W<sub>7</sub>MoSi<sub>16</sub>O<sub>48</sub> [C2/m]; ML-r2SCAN+U; predicted bandgap energy 1.56 eV